Surrogate-model predictions

Task: estimate the surrogate r2SCAN+rVV10 result for monoclinic MoO2(100) on top of body-centered tetragonal Pa(101).
Answer: work of separation per unit area 4.2 J/m²

Q: What does surrogate r2SCAN+rVV10 give for Td-TaIrTe4(001) on top of tetragonal RbN3(100) (remark: this method failed a lab check: work of separation)?
A: The work of separation per unit area is 0.3 J/m².

Q: What does surrogate r2SCAN+rVV10 give for cubic FeNi3(100) on top of trirutile-type Bi2MgO6(100) (remark: this method failed a lab check: work of separation)?
A: The work of separation per unit area is 4 J/m².

Task: estimate the surrogate r2SCAN+rVV10 result for CsCl-type TiTc(111) on top of trigonal CaI2(0001) (remark: this method failed a lab check: work of separation).
Answer: work of separation per unit area 0.5 J/m²

Task: estimate the surrogate r2SCAN+rVV10 result for bcc Cs(100) on top of monoclinic Sc2Si2O7(010) (remark: this method failed a lab check: work of separation).
Answer: work of separation per unit area 0.5 J/m²

Task: estimate the surrogate r2SCAN+rVV10 result for Pm-3m TiRe(111) on Cmcm CrB(010).
Answer: work of separation per unit area 5.2 J/m²

Task: estimate the surrogate r2SCAN+rVV10 result for orthorhombic Ta5B6(010) on top of cubic GeTe(100) (remark: this method failed a lab check: work of separation).
Answer: work of separation per unit area 1.7 J/m²

Q: What does surrogate r2SCAN+rVV10 give for hexagonal PtSb(10-10) on top of tetragonal SrTiN2(001) (remark: this method failed a lab check: work of separation)?
A: The work of separation per unit area is 0.7 J/m².

Q: What does surrogate r2SCAN+rVV10 give for trigonal Ti3O(0001) on top of tetragonal MgH2(101) (remark: this method failed a lab check: work of separation)?
A: The work of separation per unit area is 2.5 J/m².

Q: What does surrogate r2SCAN+rVV10 give for Pm-3m TiRe(110) on Im-3m Cs(111)?
A: The work of separation per unit area is 1.1 J/m².

Q: What does surrogate r2SCAN+rVV10 give for Fm-3m TbTe(100) on R-3m Cs2O(0001) (remark: this method failed a lab check: work of separation)?
A: The work of separation per unit area is 0.3 J/m².

Task: estimate the surrogate r2SCAN+rVV10 result for cubic ScSb(100) on top of hexagonal MoP(10-11).
Answer: work of separation per unit area 2.5 J/m²